Estimates, from a fitted model

# ML-estimated bandgap [electron-volts]
AlCl0.02Br2.98 is 5.3
Fe4Zr(SO)4 (C2/m) is 0.9
NiTe0.2O0.8 is 1.2
YSeI is 3.0
NdCr2AgO8 is 1.9
TmSb7O19 is 3.8
ytterbium hydride YbH3 is 1.8
Co(NCSe)2 is 2.9
copper cadmium aluminum sulfide CuCd2AlS4 is 2.4
titanium aluminum sulfide TiAlS2 (I-42d) is 1.0
manganese zinc telluride Mn0.99Zn0.01Te is 1.6
Al0.04Ga1.96Se3 (R-3) is 2.2
potassium tin titanium selenide K2SnTi2Se8 is 1.1
copper iron manganese oxide CuFe0.93Mn0.07O2 is 1.3
K2Nb4Se4O19 is 3.6
calcium cadmium magnesium phosphide CaCd1.8Mg0.2P2 (P-3m1) is 1.6